Surrogate-model predictions

Compound & Space group & System & Functional & Remark & Result \\
\hline
4H-SiC & P63mc & Mg_Si substitution next to a cobalt atom at an interstitial site & surrogate HSE06 & shallow levels aren't counted & transition level for 0/-1 relative to the VBM 1.59 eV \\
Ge-I & - & Sn on Ge's site next to Zn on Ge's site & estimated HSE06 & shallow levels aren't counted & energy of the -1/-2 transition above the valence band top 0.18 eV \\
monoclinic ZrO2 & - & Cu occupying one Zr site and Sb substituting for Zr side by side & estimated HSE06 & shallow levels aren't counted & transition level above valence band (0/-1) 1.82 eV \\
alpha-GaN & - & single O interstitial and an extra Cu atom between lattice sites side by side & estimated HSE06 & shallow levels aren't counted & E(+1/-1) − E_VBM 2.18 eV \\
theta-Al2O3 & - & extra, interstitial O atom beside F in place of one O atom & ML-HSE06 & shallow levels aren't counted & ε(+2/+1) referenced to the valence band edge 0.25 eV \\
rock-salt MgO & - & complex of the Fe_Mg substitutional defect and an interstitial Cl atom at nearest-neighbour separation & ML-predicted HSE06 & shallow levels aren't counted & thermodynamic charge transition level (-1/-2) from the valence band 6.47 eV \\
HfO2 & Pca21 & interstitial K and the C-on-O substitution side by side & ML-predicted HSE06 & shallow levels aren't counted & transition level above valence band (-1/-3) 5.9 eV \\
beta-Ga2O3 & C2/m & nearest-neighbour pair of substitutional Ti on the Ga site and the Ti_Ga substitutional defect & ML-HSE06 & shallow levels aren't counted & transition level for +1/0 relative to the VBM 3.63 eV \\
wurtzite BeO & P63mc & complex of substitutional Re on the Be sublattice and a Li_i interstitial & ML-estimated HSE06 & shallow levels aren't counted & transition level for +3/+2 relative to the VBM 3.12 eV \\
tetragonal SrTiO3 & I4/mcm & W on Ti's site next to interstitial O & ML-estimated HSE06 & shallow levels aren't counted & ε(0/-1) above the valence band maximum 3.05 eV \\
bixbyite In2O3 & - & complex of Sb on the In site and a W atom occupying an In site & estimated HSE06 & shallow levels aren't counted & +4/+3 charge-state transition energy above the VBM 2.21 eV \\
cubic GaSb & - & complex of Ga on the Sb sublattice and Mg on the Ga sublattice at nearest-neighbour separation & ML-HSE06 & shallow levels aren't counted & ε(-2/-3) − E_V 0.71 eV \\
ZB GaAs & - & substitutional Mg on the Ga site and Cr at an interstitial site side by side & estimated HSE06 & shallow levels aren't counted & thermodynamic charge transition level (0/-1) from the valence band 1.35 eV \\
CaF2 & Fm-3m & Na on Ca's site next to interstitial Co & ML-estimated HSE06 & shallow levels aren't counted & thermodynamic charge transition level (0/-1) from the valence band 7.58 eV \\
hexagonal La2O3 & P-3m1 & first-neighbour pair formed by an interstitial Cr atom and substitutional Ge on the La site & ML-estimated HSE06 & shallow levels aren't counted & position of the +5/+4 level above the VBM 1.38 eV \\
rutile TiO2 & - & substitutional silicon on the titanium sublattice paired with a nickel interstitial & surrogate HSE06 & shallow levels aren't counted & +1/0 level relative to the VBM 2.77 eV \\
cuprite Cu2O & - & complex of Mn at an interstitial site and Mo substituting for Cu at nearest-neighbour separation & ML-HSE06 & shallow levels aren't counted & thermodynamic charge transition level (+1/0) from the valence band 1.21 eV \\
alpha-quartz GeO2 & P3121 & Ge on O's site next to W on Ge's site & ML-estimated HSE06 & shallow levels aren't counted & ε(+2/+1) referenced to the valence band edge 2.2 eV \\
InGaZnO4 & P2/m & nearest-neighbor pair of a Zn_Ga substitution and a scandium atom occupying an indium site, an ordered alloy & surrogate HSE06 & shallow levels aren't counted & ε(+1/0) − E_V 0.1 eV \\
α-quartz SiO2 & - & one Be atom in place of a host Si atom directly beside an extra K atom between lattice sites & ML-predicted HSE06 & shallow levels aren't counted & (0/-1) level measured from the valence band maximum 2.08 eV \\
rutile SnO2 & - & H_i interstitial next to a Mn interstitial & ML-HSE06 & shallow levels aren't counted & (+5/+4) level measured from the valence band maximum 0.33 eV \\
zinc-blende InP & - & N_i interstitial beside substitutional Sn on the In sublattice & surrogate HSE06 & shallow levels aren't counted & location of ε(+1/0) above the valence band edge 0.43 eV \\
zircon, ZrSiO4 & - & complex of Ga replacing an O atom and a Na interstitial & estimated HSE06 & shallow levels aren't counted & transition level for +1/0 relative to the VBM 3.16 eV \\
cubic Y2O3 & Ia-3 & complex of boron in place of one yttrium atom and nitrogen on the oxygen site & ML-predicted HSE06 & shallow levels aren't counted & E(+3/+2) − E_VBM 2.07 eV \\